Machine-learning estimates, not calculations

Task: estimate the ML-predicted r2SCAN result for H migration by the interstitial mechanism in SnO (P4/nmm) (tetragonal, charge -1).
Answer: diffusion barrier 0.51 eV

Task: estimate the estimated r2SCAN result for interstitial Ru atoms in charge state +2 in monoclinic ZrO2.
Answer: rate-limiting migration barrier 3.32 eV

Task: estimate the ML-estimated r2SCAN result for Cl in interstitial configuration carrying total charge +3 in zinc-blende CdTe.
Answer: activation energy for migration 0.94 eV

Task: estimate the estimated r2SCAN result for W atom at an interstitial site in charge state +4 in bixbyite Sc2O3.
Answer: energy barrier for diffusion (excluding formation) 2.41 eV

Q: What does ML-predicted HSE06 give for the +1 state of Bi on interstitial sites in BAs (F-43m) (zinc-blende)?
A: The migration energy is 1.86 eV.

Task: estimate the surrogate r2SCAN result for C(i)^+2 in rutile GeO2.
Answer: migration energy 1.53 eV

Task: estimate the estimated HSE06 result for P migration by the vacancy mechanism in ZnO (P63mc) (wurtzite, on O's site, paired with a vacancy of O, charge +1).
Answer: migration enthalpy 1.91 eV

Q: What does surrogate r2SCAN give for interstitially diffusing Fe, q = 0 in Ga2O3 (C2/m) (β-phase)?
A: The long-range migration barrier is 0.24 eV.